Every entry in this file is a machine-learned estimate of what the listed functional would return, not a calculated or measured result. Some random noise has been added.

As for Ge at a site normally held by Zn in the first coordination shell of F at a site normally held by Se in ZnSe (F-43m) (remark: all defects neutral), the defect-pair binding energy with surrogate HSE06 comes out at 2.05 eV.
Note on Cu at an interstitial site held at the ZnV cluster in germanium (remark: all defects neutral): stepwise interstitial binding energy with surrogate HSE06 is about 2.8 eV.
According to surrogate r2SCAN, the interfacial dopant segregation energy for the C-on-Si substitution in the interfacial region of TiSe/Si(001) (remark: an idealized interface) equals -0.7 eV.
Based on surrogate HSE06, the defect-pair binding energy (all species neutral, positive for attraction) for an added Au atom on top of the layer paired with one H atom in place of a host S atom at nearest-neighbour distance in monolayer MoS2 is estimated at about 1.6 eV.
For the pair binding energy (neutral charge states, negative if unbound) of the nearest-neighbour pair of the W_Mo substitutional defect and an adsorbed O atom in monolayer MoSe2, surrogate HSE06 yields 1.0 eV.
In the case of an extra Hf atom between lattice sites and N substituting for Ge in adjacent positions in the germanium lattice (remark: all defects neutral), the defect-defect binding energy from surrogate HSE06 is 3.0 eV.
The table lists the surrogate HSE06 pair binding energy for substitutional Ti on the W site paired with a vacancy on the S sublattice at nearest-neighbour distance in monolayer WS2 (remark: all defects neutral) as about 1.2 eV.
The surrogate HSE06 total binding energy (energy released on assembling the neutral cluster from isolated neutral defects) for the dopant-decorated vacancy Be3CV in silicon is 5.0 eV.
Here the dopant segregation energy (best interface site relative to the semiconductor interior, negative if the interface is preferred) for one Zr atom in an interstitial position at the amorphous Al2O3/Si(001) interface (remark: an idealized interface; a learned potential made the glass) is given by surrogate r2SCAN as about -2.35 eV.
Q: What is the surrogate HSE06 defect binding energy (pair and separate parts all uncharged, positive means bound) for Cu on the W sublattice with P substituting for S as its nearest neighbour in bulk 2H-WS2? A: 0.6 eV.
Surrogate HSE06 predicts the pairing energy (isolated neutral defects minus neutral pair, positive if bound) for an adsorbed F atom as a nearest neighbour of an adsorbed Pd atom in monolayer MoSe2 to be about 2.60 eV.
For the work of separation (relaxed, with the impurity staying on whichever surface gives the lower energy) for Al3Sc(111) on rock salt-type ZrC(001) with N at an areal density of 8.3 nm^-2 trapped beneath the film (remark: not checked against measurements), the surrogate r2SCAN value is 1.0 J/m².
Next is a single Ge atom replacing Si in the interfacial region of ZrNi3 (relaxed from COD 1523228)/Si(001) (remark: an idealized interface), where surrogate r2SCAN puts the segregation energy (dopant energy at the best interface site minus that inside the semiconductor) at -0.2 eV.
The surrogate r2SCAN result for the relaxed separation energy per unit area of Al(111) deposited over 11.4 F atoms per square nanometre on V-ended aluminium diboride-type VB2(0001) (remark: not checked against measurements) is 0.3 J/m².
The predicted association energy (energy released on pairing, with all species neutral) for the Cu_i defect and a single Se atom replacing O side by side in SiO2, using surrogate HSE06, is 0.1 eV.
